Surrogate-model predictions

With ML-predicted r2SCAN+rVV10, we obtain for Pm-3m HoMg(110) on Pm-3m VRh3(111) an interface separation energy of 3.66 J/m².

Calculations on P-6m2 ZrTe(11-20) on Fm-3m Ag(110) with ML-predicted r2SCAN+rVV10 yield an interface separation energy of 1.33 J/m².

With ML-predicted r2SCAN+rVV10, we obtain for PtCoO2(0001) on CoCr2O4(111) (remark: this method failed a lab check: work of separation) an interface separation energy of 2.28 J/m².

Calculations on LaH2(111) on Re(0001) with ML-predicted r2SCAN+rVV10 yield an interface separation energy of 2.72 J/m².